A fitted model's guesses for real and hypothetical materials (not first-principles results):

We ran ML-DFT-HSE06 on RbBaScSi$_3$O$_9$ [No. 14] and found that its predicted VBM–CBM gap is 6.64 eV. When NbCuGa [Amm2] is calculated with ML-DFT-r2SCAN, the unscreened plasma frequency is 2.56 eV. When amorphous C84B6Si10 at 2.367 g/cm³ is calculated with ML-r2SCAN+rVV10 (remark: a learned potential made the glass), the Young's modulus is 262 GPa. When C14F10CdN6S2 [P-1] is calculated with ML-r2SCAN+rVV10, the m$_h$* is 8.3 m_e. We ran ML-DFT-r2SCAN on Sc5Pd2Te2 [Cmcm] and found that its ΔH$_f$ is -1.00 eV atom⁻¹. We ran ML-r2SCAN+rVV10 on fcc cobalt (110) on PbFCl-type barium hydride chloride (001) (remark: this method failed a lab check) and found that its ideal work of separation (W$_{sep}$) is 0.72 J m-2. We ran ML-RPBE on the (001) SrRh$_2$Pb surface [No. 51] and found that its ΔE$_{ads}$(CO) at the RPBE level is -0.48 eV. When an ErGa$_2$ contact on β-Ga$_2$O$_3$ (001) is calculated with ML-r2SCAN with HSE06 band edges (remark: this method failed a lab check; 4f levels left out), the barrier height Φ$_{Bn}$ is -0.09 eV. We ran ML-DFT-HSE06 on CaGe(BO$_3$)$_2$ [No. 148] and found that its ion-clamped dielectric constant is 2.99. We ran ML-DD-RSH-CAM on a N dopant on an O site in Ba$_2$InNbO$_6$ [No. 2] (remark: further charges may be stable) and found that its trap level E$_t$ − E$_v$ (+/0) is 2.34 eV. When Hf$_{0.59}$Sc$_{0.27}$La$_{0.14}$O$_{1.79}$ glass is calculated with ML-r2SCAN+rVV10 (remark: a learned potential made the glass), the Young's modulus is 132 GPa. When Hf$_5$Sn$_7$O$_{24}$ [No. 1] is calculated with ML-r2SCAN+rVV10, the electron effective mass m* is 0.40 m_e. When 1L-α-In$_2$Se$_3$ (tetrahedral indium down) contacted by cobalt (0001) is calculated with ML-r2SCAN+rVV10, the unrelaxed work of separation W$_{sep}$ is 2.00 J m-2. We ran ML-r2SCAN+U+rVV10 on RbSnTiCl$_6$ [No. 15] and found that its electron effective mass m* is 16.4 m_e. We ran ML-DFT-r2SCAN on the (100) HfNiIrZn surface [No. 216] and found that its work function φ is 4.29 eV. When HgBiSb [No. 156] is calculated with ML-r2SCAN+rVV10, the G-modulus is 14.4 GPa. We ran ML-r2SCAN+U on MoAl$_2$O$_6$ [No. 5] and found that its predicted VBM–CBM gap is 3.59 eV. When PbP$_2$Se$_6$ in bilayer form is calculated with ML-r2SCAN+rVV10 (remark: this method failed a lab check), the work of adhesion (W$_{ad}$) is 0.247 J m-2. When interstitial H in Ga4SnO8 [C2/m] is calculated with an ML model of the study of a defect (r2SCAN, against HSE06's band edges) (remark: further charges may be stable), the ΔH$_f$ of the defect at E$_F$ = E$_{VBM}$ + E$_g$/2 in its most favorable growth limit is -0.32 eV. When a S dopant on a P site in GaP [No. 216] (under the most favorable growth conditions for the defect) is calculated with ML-r2SCAN with HSE06 band edges (remark: further charges may be stable), the E$_{form}$ (E$_F$ at midgap) is 0.48 eV. We ran ML-DFT-r2SCAN on K$_3$Rb$_3$As$_2$S$_6$ [No. 148] and found that its static dielectric constant ε$_0$ is 7.1. When the Ga$_{0.625}$In$_{0.375}$As–In$_{0.5}$Al$_{0.5}$As$_{0.0625}$P$_{0.9375}$ heterointerface, strained to GaAs (001) is calculated with ML-HSE06 + SOC (remark: this method failed a lab check), the conduction band offset E$_c$(second layer) − E$_c$(first layer) is 0.50 eV. When Sr vacancy hopping in SrSb$_2$O$_6$ [No. 9] (ion charge: 2, path: the easiest) is calculated with ML-HSE06 on a learned potential's paths, the migration energy is 2.63 eV. When LiSi2GeC2 [I41/amd] is calculated with ML-TASK, the predicted VBM–CBM gap is 0.49 eV. We ran ML-DFT-r2SCAN on ScAlF$_6$ [No. 225] and found that its ΔH$_f$ is -3.92 eV atom⁻¹. We ran ML-r2SCAN+U on BaV$_{10}$O$_{17}$ [No. 15] and found that its electron effective mass m* is 9.5 m_e. We ran ML-r2SCAN+rVV10 with HSE06 band edges on CrB-type nickel monoboride (010) on a trigonal tin disulfide (0001) substrate (remark: this method failed a lab check) and found that its barrier height Φ$_{Bn}$ is 0.40 eV. When LuAl$_3$Cu$_3$Ru$_3$O$_{15}$ [No. 2] is calculated with ML-DFT-r2SCAN, the κ$_L$ (avg., isotopically pure, 300 K, r2SCAN-BTE) is 6.7 W m⁻¹ K⁻¹. We ran ML-r2SCAN with HSE06 band edges on a niobium-germanium contact on c-BN (001) (remark: this method failed a lab check) and found that its barrier height Φ$_{Bn}$ is 3.45 eV. When trigonal BaMg$_2$P$_2$ (0001) on cubic gallium arsenide (100) is calculated with ML-r2SCAN+rVV10 (remark: this method failed a lab check), the ideal work of separation (W$_{sep}$) is 1.18 J m-2. We ran ML-DFT-r2SCAN on the Sn–Zr exchange defect in ZrNiSn [No. 216] (charge: 0) and found that its formation energy of a pair of neighbouring anti-site defects is 4.72 eV. We ran ML-DFT-r2SCAN on Sr$_3$Ge$_5$N$_{10}$ [No. 122] and found that its electron effective mass m* is 0.92 m_e.